Neural-network predictions for real and hypothetical materials (not simulated directly).

Q: What does ML-r2SCAN give for Sc₂Pt₃Si₅(021) (space group No. 72)?
A: The vacuum work function is 4.4 eV.